Ba4PdSe3 (#221); ML-r²SCAN + spin-orbit coupling; spin-splitting coefficient αCB: 0.0000 eV Å